Every entry in this file is a machine-learned estimate of what the listed functional would return, not a calculated or measured result. Some random noise has been added.

The estimated hybrid DFT (HSE06) value of the Eb (> 0 is attractive) for neutral defects for interstitial F next to interstitial Nb in 3C-SiC (F-43m) is about 2.83 eV.
[estimated hybrid DFT (HSE06)] The E_b for neutral pair from neutral constituents (isolated defects minus complex) for the F(Sb)–O(Sb) complex in zinc-blende GaSb is about 0.9 eV.
The estimated hybrid DFT (HSE06) number for the Eb (neutral defects, positive = bound) of Pt at the B position adjacent to Br at the As position in cubic boron arsenide is 1.3 eV.
Entry for the barium-titanium pair (BaGa–TiGa) in monoclinic Ga₂O₃: estimated hybrid DFT (HSE06) pair binding energy (neutral pair from neutral constituents, isolated defects minus complex) = 3.5 eV.
The table lists the estimated hybrid DFT (HSE06) binding energy (positive if they attract) (between neutral defects) for a pair made of a C substitutional on S and an In substitutional on Zn (C_S–In_Zn) in zincblende zinc(II) sulfide as 3.9 eV.
What does estimated hybrid DFT (HSE06) give for the binding energy (positive if they attract) (between neutral defects) of a pair made of the S interstitial and Zn-site Sc (S_i–Sc_Zn) in zinc-blende ZnTe? about 2.90 eV.
As for the vacancy-Na pair (V_Hf–Na_Hf) in hafnium(IV) silicate (I4₁/amd), the binding energy (positive if they attract) (between neutral defects) with estimated hybrid DFT (HSE06) comes out at about 0.65 eV.
With the estimated hybrid DFT (HSE06) functional, the binding energy for neutral defects (positive means attraction) for a P_Si-Pd_N pair in orthorhombic Si2N2O (No. 36) works out to about 4.09 eV.
For a vacancy–Bi defect pair (VF–BiCa) in CaF2 (Fm-3m, No. 225), we find the estimated hybrid DFT (HSE06) binding energy of the complex (neutral defects, energy released on pairing) to be 0.0 eV.
Result for the lithium-chlorine pair (Li_B–Cl_N) in h-BN, estimated hybrid DFT (HSE06) level, binding energy of the complex (isolated defects minus complex) for neutral defects: about 8.4 eV.
If estimated hybrid DFT (HSE06) is used for a pair made of a Mo interstitial defect and a Fe interstitial defect in cuprite (Cu2O), the resulting pairing energy (isolated defects minus complex) for neutral defects is 2.8 eV.
With estimated hybrid DFT (HSE06), the pair stabilization energy (energy saved by combining two neutral defects into a neutral complex) for a pair of adjacent defects in single-layer MoSe$_2$ comprising the Te_Se substitutional defect and the Si-on-Mo substitution is about 0.51 eV.
If estimated hybrid DFT (HSE06) is used for a sulfur–tantalum defect pair (S$_\text{O}$–Ta$_\text{i}$) in rutile (titanium(IV) oxide), the resulting binding energy E$_{b}$ (neutral pair from neutral constituents, positive = bound) is 0.4 eV.
Density functional theory with estimated hybrid DFT (HSE06) puts the binding energy (> 0 is attractive) for neutral defects for a substitutional manganese impurity at the boron site next to a silver interstitial defect in hexagonal boron nitride at 1.6 eV.
The estimated hybrid DFT (HSE06) data give the binding energy (neutral defects, energy cost of separating the pair) for the strontium-sodium pair (Sr<sub>In</sub>–Na<sub>i</sub>) in indium gallium zinc oxide (P2/m, long-range-ordered alloy) as 2.9 eV.
The estimated hybrid DFT (HSE06) value of the binding energy of the complex (neutral defects, energy released on pairing) for a missing O atom paired with a H interstitial defect in tetragonal SrTiO₃ is about 1.9 eV.
The binding energy E_b (neutral defects, isolated defects minus complex) that estimated hybrid DFT (HSE06) assigns to a pair made of a Ru-on-Zn substitution and a H-on-O substitution in B4 ZnO is 1.50 eV.
